Machine-learning estimates for possibly hypothetical materials (not simulated directly):

formula & symmetry & functional & m$_h$* [m₀] \\
\hline
Zr2TiIr3Bi3 & I-4m2 & ML-r2SCAN & 0.64 \\
AlTeBr & C2/m & ML-r2SCAN+rVV10 & 0.86 \\